# A fitted model's guesses

Crystal; Space group; Case; Theory; Remark; VBM depth below vacuum [eV]
Ge2SiO6; C2/c; (110) surface, from the bulk band edges; ML-r2SCAN+U; -; 8.2
Pb6O4(BO3)(IO3); Pmmn; (112) surface plane, from the bulk band edges; ML-hybrid DFT (HSE06); -; 6.1
KCuO2(114) surface; Immm; from the bulk band edges; ML-r2SCAN+U; -; 4.9
NiSiO3(0001) surface; R-3; from the bulk band edges; ML-DFT (r2SCAN); -; 5.3
SnFeSi2O6; C2/c; (110) surface, from the bulk band edges; ML-r2SCAN+U; -; 5.7
Mn2ZnGeS4(110) surface; I-42m; from the bulk band edges; ML-DFT (r2SCAN); -; 5.3
PoSb2O6; C2/m; (201) surface, from the bulk band edges; ML-hybrid DFT (HSE06); -; 6.3
Na3SmSb2(111) surface; Ia-3; from the bulk band edges; ML-r2SCAN+rVV10; 4f levels left out; 3.4
HfZr2Pt4Sb4(301) surface; I-42m; from the bulk band edges; ML-hybrid DFT (HSE06); -; 4.8
Rb3Np2HgPb6Br21; P3; (10-10) surface, from the bulk band edges; ML-r2SCAN+rVV10; -; 5.6
Cs3CoF5(110) surface; I4/mcm; from the bulk band edges; ML-hybrid DFT (HSE06); -; 5.8
Ba3Ga10SnO20(001) surface; C2/m; from the bulk band edges; ML-hybrid DFT (HSE06); -; 7.3
Al3IrS6(010) surface; Cc; from the bulk band edges; ML-hybrid DFT (HSE06); -; 6.4
La6WO12(0001) surface; R-3; from the bulk band edges; ML-DFT (r2SCAN); -; 5.7
CaScO(BiO3); Pnma; (210) surface plane, from the bulk band edges; ML-DFT (r2SCAN); -; 5.4
K2LiNpS4(011) surface; P2/m; from the bulk band edges; ML-r2SCAN+rVV10; -; 4.4
C4H4N2OS(011) surface; P21/c; from the bulk band edges; ML-DFT (r2SCAN); -; 5.8
ordered Cs0.5Li0.5F(001) surface; C2/c; from the bulk band edges; ML-DFT (r2SCAN); -; 6.8
CaMg2VO4(0001) surface; R-3m; from the bulk band edges; ML-hybrid DFT (HSE06); -; 3.6
LiRhS2(01-13) surface; P3m1; from the bulk band edges; ML-hybrid DFT (HSE06); -; 5.8
Zn3B6O11F2; P21; (001) surface, from the bulk band edges; ML-hybrid DFT (HSE06); -; 9.3
ordered Zn0.5Cd0.25Hg0.25Se(11-1) surface; C2/c; from the bulk band edges; ML-hybrid DFT (HSE06); -; 6.1
Rh3IrO6(11-20) surface; R-3; from the bulk band edges; ML-r2SCAN+U; -; 5.4
YZnPS; R-3m; (0001) surface, from the bulk band edges; ML-hybrid DFT (HSE06); -; 5.7
MgMn9Fe5S4O24; P-1; (100) surface, from the bulk band edges; ML-hybrid DFT (HSE06); -; 5.6
ordered Ge0.75Si0.25O2(130) surface; Cmmm; from the bulk band edges; ML-DFT (r2SCAN); -; 8.3
Na4ZnP2(10-11) surface; R-3m; from the bulk band edges; ML-hybrid DFT (HSE06); -; 3.2
BiSbS3; Pnma; (100) surface, from the bulk band edges; ML-r2SCAN+rVV10; -; 5.7
AlF3; R-3c; (21-31) surface, from the bulk band edges; ML-hybrid DFT (HSE06); -; 12.1
C11H14ClNO2; P21; (110) surface, from the bulk band edges; ML-hybrid DFT (HSE06); -; 6.4
Cu2CdSiTe4(101) surface; I-42m; from the bulk band edges; ML-hybrid DFT (HSE06); -; 5.2
Ba3V2H2O5(011) surface; Immm; from the bulk band edges; ML-hybrid DFT (HSE06); -; 2.7